Formula; Space group; Case; Functional; IP [eV]
RbBiMo2O8; P-3m1; (0001) surface, from the bulk band edges; ML-DFT (r2SCAN); 6.12